Machine-learning estimates, not calculations

[ML-estimated r²SCAN+rVV10] cubic HfRu(111)/L12 ThRh3(111): work of separation = 3.92 J/m²
[ML-estimated r²SCAN+rVV10] fluorite-type NiSi2(111)/monoclinic Ta6S(001): work of separation = 3.84 J/m²
[ML-estimated r²SCAN+rVV10] pyroxene-type BiGaO3(001)/rhombohedral CaMgC2O6(10-14): work of separation = 0.64 J/m²
[ML-estimated r²SCAN+rVV10] P-3m1 Ge2Sb2Te5(0001) on P42/mnm SnO2(110): work of separation = 0.42 J/m²
[ML-estimated r²SCAN+rVV10] orthorhombic BaAg2(112)/trigonal CaMg2N2(0001) (remark: this method failed a lab check: work of separation): work of separation = 0.94 J/m²
[ML-estimated r²SCAN+rVV10] P63/mmc Hf(10-11) on Pnma CaZrO3(100) (remark: this method failed a lab check: work of separation): work of separation = 2.36 J/m²
[ML-estimated r²SCAN+rVV10] Sn(100) on Ta3N5(110) (pseudobrookite structure) (remark: this method failed its lab check): work of separation = 0.91 J/m²
[ML-estimated r²SCAN+rVV10] Pm-3m HfRu(111) on Pm-3m TiRu(111): work of separation = 6.74 J/m²
[ML-estimated r²SCAN+rVV10] cubic LaCd(100)/MAX-phase Ti2AlN(0001): work of separation = 2.77 J/m²
[ML-estimated r²SCAN+rVV10] I4/mmm Sr2ZnN2(001) on P63mc ZnO(10-10): work of separation = 1.28 J/m²
[ML-estimated r²SCAN+rVV10] F-43m InP(110) on Pa-3 PtAs2(110): work of separation = 1.53 J/m²
[ML-estimated r²SCAN+rVV10] hexagonal V2AlC(0001)/rhombohedral MoS2(0001) (remark: this method failed a lab check: work of separation): work of separation = 2.14 J/m²
[ML-estimated r²SCAN+rVV10] cubic Co2MnGa(110)/hexagonal Hf(0001): work of separation = 4.51 J/m²
[ML-estimated r²SCAN+rVV10] tetragonal CuAl2(211)/cubic Ir(111): work of separation = 4.69 J/m²
[ML-estimated r²SCAN+rVV10] orthorhombic RuSb2(010)/cubic RbF(100): work of separation = 0.23 J/m²
[ML-estimated r²SCAN+rVV10] cubic CsBr(100)/L-Mg2NF(001): work of separation = 0.32 J/m²
[ML-estimated r²SCAN+rVV10] tetragonal Ti5Si4(101)/orthorhombic Ti9Se2(010): work of separation = 2.92 J/m²
[ML-estimated r²SCAN+rVV10] cubic YMg(110)/cubic ScSe(100): work of separation = 1.35 J/m²
[ML-estimated r²SCAN+rVV10] trigonal NiTe2(0001)/rock-salt LiF(100) (remark: this method failed a lab check: work of separation): work of separation = 0.24 J/m²
[ML-estimated r²SCAN+rVV10] tetragonal TiH2(101)/hexagonal Ru(10-10): work of separation = 4.26 J/m²
[ML-estimated r²SCAN+rVV10] Ti(0001) on TiSi-ended Ti5Si3(10−11) (Mn5Si3 structure) (remark: this method has passed no lab check, and failed one on pairs that react): work of separation = 4.03 J/m²
[ML-estimated r²SCAN+rVV10] Pa-3 PdAs2(100) on P6/mmm AlB2(10-12): work of separation = 2.08 J/m²
[ML-estimated r²SCAN+rVV10] rhombohedral KLuS2(10-14)/rhombohedral BiI3(01-12): work of separation = 0.48 J/m²
[ML-estimated r²SCAN+rVV10] cubic CdSe(100)/tetragonal Ca4As2O(001): work of separation = 0.93 J/m²
[ML-estimated r²SCAN+rVV10] cubic HfO2(110)/cubic BeS(110): work of separation = 2.28 J/m²
[ML-estimated r²SCAN+rVV10] cubic ZnAl2O4(110)/tetragonal Pb2ZrTiO6(100) [perovskite (110)]: work of separation = 2.97 J/m²
[ML-estimated r²SCAN+rVV10] P63/mmc V2GaC(0001) on P3121 Te(10-10) (remark: this method failed a lab check: work of separation): work of separation = 3.36 J/m²
[ML-estimated r²SCAN+rVV10] cubic Co2MnSi(111)/cubic AlAs(111)A (remark: this method failed a lab check: work of separation): work of separation = 2.69 J/m²
[ML-estimated r²SCAN+rVV10] orthorhombic SrNbO3(100)/tetragonal WB(001): work of separation = 2.45 J/m²
[ML-estimated r²SCAN+rVV10] bcc Mo(110)/tetragonal Nb3Si2(111): work of separation = 4.36 J/m²
[ML-estimated r²SCAN+rVV10] Pnma Cr3C2(001) on P6/mmm MgB2(10-10): work of separation = 5.12 J/m²
[ML-estimated r²SCAN+rVV10] 1T-PdTe2(0001)/hexagonal Nb2GaC(0001): work of separation = 2.88 J/m²